Estimated by a model fitted to DFT

SiC (P63mc), vacancy-assisted Zr on Si sites (with V_Si) in the +2 charge state, 4H by ML-estimated r2SCAN → migration barrier 5.45 eV
LaAlO3 (R-3c), H migration by the interstitial mechanism, rhombohedral, charge +1 by surrogate r2SCAN → energy barrier for diffusion (excluding formation) 0.5 eV
Si, Br substituting Si and migrating via a Si vacancy [-1], diamond-cubic by ML-predicted r2SCAN → energy barrier for diffusion (excluding formation) 1.75 eV
WS2 (P63/mmc), In in interstitial configuration in the +1 charge state, bulk 2H by ML-r2SCAN → diffusion barrier 1.32 eV
AlN, Pd in interstitial configuration [+2], wurtzite by surrogate r2SCAN → rate-limiting migration barrier 1.61 eV
ZnTe (F-43m), migration of interstitial Se, zinc-blende, charge +2 by ML-predicted r2SCAN → energy barrier for diffusion (excluding formation) 0.74 eV
AlAs, diffusing Ru interstitials carrying total charge +2, zinc-blende by ML-estimated r2SCAN → migration barrier 1.48 eV
bixbyite Y2O3, B on the Y site paired with a Y vacancy in the -3 charge state by ML-HSE06 → activation energy for migration 2.26 eV